Learned estimates of DFT results for possibly hypothetical materials (not calculations)

At the ML-r²SCAN level, InO4Sb (Pnc2) shows a conduction-band effective mass of 0.231 m_0.
According to ML-r²SCAN, In4Pt2Sr3 (C2/m) has an estimated energy gap of 0.00 eV.
According to ML-r²SCAN, the (111) BCsO2 surface (Fd-3m) has a valence band maximum below the vacuum level of 3.59 eV.
According to ML-HSE, indium at the tellurium position in AlAuTe2 (Ibam) (remark: further charges may be stable) has a (0/1+) donor level above the valence band of 0.66 eV.
According to ML-r²SCAN, the a-ZrO2–crystalline Sc3Zr interface, interfacial oxygen 4.5 nm⁻² (remark: a learned potential made the glass) has an unrelaxed Wad of 4.48 J/m2.
According to ML-r²SCAN, ZrTe3/6H-SiC(000-1) has an interface energy per unit area of 1.49 J/m2.
At the ML-r²SCAN level, Ta3Ru4Si (R-3m) shows a bulk modulus of 270 GPa.
According to ML-r2SCAN+U, CoFe3O12Sc3Sn (P6_3mc) has a bulk modulus of 185 GPa.